# A fitted model's guesses for known or invented materials (not simulated directly)

With ML-r2SCAN+rVV10 with HSE06 band edges, we obtain for Fd3̄m Si (110) covered by Fd3̄m HfW₂ (110) (remark: this method failed a lab check) an electron barrier of 0.44 eV.

Calculations on Fd3̄m Gd₂Ti₂O₇ (110) covered by P3̄m1 PtSe₂ (0001) with ML-r2SCAN+rVV10 with HSE06 band edges (remark: this method failed a lab check; 4f levels left out) yield an electron barrier of 2.27 eV.

Calculations on Fm-3m ScB12(100) on Fm-3m Ba2MgWO6(110) with ML-r2SCAN+rVV10 with HSE06 band edges (remark: this method failed a lab check) yield an electron barrier of 0.39 eV.

Calculations on R3̄m SrCN₂ (011̄2) covered by P4/mmm CoPt (001) with ML-r2SCAN+rVV10 with HSE06 band edges (remark: this method failed a lab check) yield an electron barrier of 1.73 eV.